Learned estimates of DFT results for real and hypothetical materials (not first-principles results)

crystal; space group; functional; remark; predicted minimum direct energy gap [eV]
ErP₃O₉; P4̄3m; ML-HSE; 4f levels left out; 7.72
Nb₆Cl₁₃Se; Cmc2₁; ML-HSE; -; 1.04
SrTa₂Ge₄O₁₄; Pc; ML-HSEsol; -; 5.47
Ba2LuWO6; Pm; ML-HSE; -; 1.15
LiPb2LaSnSe5; P1; ML-r²SCAN; -; 1.33
CsLiZn2(O2)F4; Cmc21; ML-r2SCAN+rVV10; -; 2.92
HfN₂H₂; P6₃/mmc; ML-r2SCAN+rVV10; -; 2.95
Zn₂Ga₂Se₃S₂; P3̄m1; ML-HSE06+D3; -; 1.47
TlSbOBr₄; C2/m; ML-r2SCAN+rVV10; -; 1.73
Lu₂ZnTiO₆; R3̄; ML-HSE; -; 4.87
CsKAtBr₃; P2₁/m; ML-HSE; -; 2.83
BiMnBr5; P-1; ML-r2SCAN+U+rVV10; -; 3.09
SnICl; Pnma; ML-r2SCAN+rVV10; -; 2.67
PO₂; Pbca; ML-r²SCAN; -; 4.09
RbKGa2Cl8; R-3; ML-r2SCAN+rVV10; -; 5.33
C₉H₆ITe; P2₁/c; ML-r2SCAN+rVV10; -; 2.23
Lu2HCuO4; Imm2; ML-r²SCAN; -; 1.42
VTiAu3; R-3; ML-HSE; -; 0.63
Ca₄BiSbO; I4mm; ML-GW (G₀W₀@r2SCAN); -; 2.26
LaP₅O₁₄; P2₁/c; ML-r²SCAN; -; 6.11
Na₃Np₃ZrS₈; R3̄m; ML-r²SCAN; -; 0.33
PtN2S2; C2/m; ML-r2SCAN+rVV10; -; 2.11
RbSiH₃; P2₁/m; ML-r²SCAN; -; 2.53
Mg₃MoH₇; P6₃/mmc; ML-r²SCAN; -; 0.89